Rough figures, taken from calculations and perturbed at random

Compound, Symmetry, Case, Functional, Remark, Result
wurtzite GaN, P63mc, Ca on Ga's site next to Ca on Ga's site, approximate HSE, -, binding energy (positive if they attract) (Fermi level at the conduction band's bottom) -0.36 eV
monoclinic HfO2, P21/c, Al on Hf's site next to Sc on Hf's site, approximate HSE, the host may rearrange around Al_Hf–Sc_Hf(0), binding energy (positive if they attract) (Al_Hf(0) + Sc_Hf(0) → Al_Hf–Sc_Hf(0)) 1.24 eV
beta-Ga2O3, "C2/m, no. 12", Si_Ga-Ge_Ga pair, approximate HSE, -, binding energy (positive if they attract) (Ge_Ga(+1) + Si_Ga(+1) → Ge_Ga–Si_Ga(+2)) -0.14 eV